Machine-learning estimates, not calculations

According to estimated DFT-r2SCAN, B<sub>i</sub> diffusion in monoclinic HfO<sub>2</sub> (q = -1) has a migration barrier of 1.75 eV.